Surrogate-model predictions

ML-estimated HSE06 gives Hf in place of one Si atom beside Cd substituting for Si in α-quartz SiO2 (remark: shallow levels aren't counted) a transition level above valence band (0/-1) of 2.34 eV.

ML-HSE06 gives In in place of one Ga atom next to Mo replacing a Ga atom in beta-Ga2O3 [C2/m] a Fermi-level-dependent binding energy at the conduction band's bottom of 0 eV.

ML-HSE06 gives the Sb-on-C substitution immediately neighbouring interstitial C in 4H-SiC (remark: shallow levels aren't counted) a (+1/0) level measured from the valence band maximum of 2.01 eV.

ML-predicted HSE06 gives Mn substituting for Al in the first coordination shell of interstitial H in sapphire (Al2O3) (remark: shallow levels aren't counted) a transition level above valence band (+3/+2) of 0.33 eV.

ML-predicted HSE06 predicts that substitutional Nb on the Zr sublattice paired with a Na_i interstitial in baddeleyite (ZrO2) (remark: shallow levels aren't counted) has a transition level below conduction band (+1/0) of 1.07 eV.

estimated r2SCAN gives mobile interstitial Te, q = +2 in CaF2 [Fm-3m] (fluorite-type) a diffusion barrier of 1.57 eV.

ML-predicted HSE06 predicts that the Fe_Al-P_Al complex in wurtzite AlN has a fixed-charge binding energy (q = -1) of 0.6 eV.

estimated HSE06 gives Li on Ti's site next to interstitial Fe in tetragonal SrTiO3 [I4/mcm] (remark: shallow levels aren't counted) a transition level above valence band (+2/0) of 0.91 eV.

ML-predicted HSE06 predicts that Ti_Ga–V_Ga pair [+1] in zinc-blende GaSb has a kinetic barrier to long-range diffusion of 1.79 eV.

ML-estimated HSE06 gives a complex of Re in place of one Hf atom and an extra, interstitial O atom in polar orthorhombic HfO2 a pair binding energy (Re_Hf(-3) + O_i(-2) → Re_Hf–O_i(-5)) of -0.23 eV.

ML-r2SCAN predicts that interstitial Au diffusion in LiTaO3 [R3c] (rhombohedral, charge -1) has a long-range migration barrier of 0.96 eV.

estimated HSE06 gives N on O's site next to interstitial Li in rutile GeO2 [P42/mnm] (remark: shallow levels aren't counted) a location of ε(+6/+4) above the valence band edge of 0.09 eV.

ML-r2SCAN gives migration of interstitial He in Nb [Im-3m] (bcc) a long-range migration barrier of 0.13 eV.

ML-predicted HSE06 gives a nearest-neighbor pair of a Se_O substitution and a Be atom occupying an In site in bixbyite In2O3 a binding energy for Be_In(-1) + Se_O(+2) → Be_In–Se_O(+1) of 2.25 eV.

ML-HSE06 predicts that Ba replacing a Be atom next to a Li_Be substitution in wurtzite BeO has a binding energy (positive if they attract) (Ba_Be(+1) + Li_Be(-1) → Ba_Be–Li_Be(0)) of 1.06 eV.

ML-predicted HSE06 predicts that Mg substituting for Zn paired with substitutional Nb on the Zn sublattice in InGaZnO4 [P2/m] (an ordered alloy) has a charge-conserving binding energy for Mg_Zn(0) + Nb_Zn(+1) → Mg_Zn–Nb_Zn(+1) of 0.05 eV.

estimated HSE06 predicts that the Sb_Si-Ta_Si complex in β-Si3N4 (remark: shallow levels aren't counted) has an energy of the 0/-1 transition below the conduction band bottom of 1.59 eV.

surrogate HSE06 gives interstitial Ti diffusion in YOF [R-3m] (rhombohedral, charge +3) an activation energy for migration of 1.84 eV.

ML-HSE06 predicts that an interstitial Zr atom immediately neighbouring a single Na atom replacing Hf in Hf0.5Zr0.5O2 in hafnia's polar orthorhombic form, with Hf and Zr in alternate (001) planes (remark: shallow levels aren't counted) has a +1/-1 ionization level above the VBM of 4.28 eV.

surrogate HSE06 predicts that substitutional Ag on the Ga sublattice paired with a P atom occupying an As site in zinc-blende GaAs has a binding energy for Ag_Ga(-1) + P_As(0) → Ag_Ga–P_As(-1) of 0.24 eV.

ML-HSE06 predicts that Ag on the Ge sublattice with interstitial F as its nearest neighbour in zinc-blende SiGe (an ordered alloy) has a binding energy evaluated at the conduction band's bottom of 0.07 eV.

ML-predicted HSE06 gives a complex of a Cd_Mg substitution and cadmium substituting for magnesium in rock-salt MgO (remark: shallow levels aren't counted) a +2/+1 ionization level above the VBM of 0.5 eV.

surrogate HSE06 gives Al on the Ge sublattice as a nearest neighbour of Ba occupying one Ge site in diamond-cubic Ge [Fd-3m] a reaction energy gain for Al_Ge(-1) + Ba_Ge(0) → Al_Ge–Ba_Ge(-1) of 0.69 eV.

surrogate r2SCAN predicts that Pt migration by the interstitial mechanism in ZnSe [F-43m] (zinc-blende, charge 0) has a migration barrier of 0.71 eV.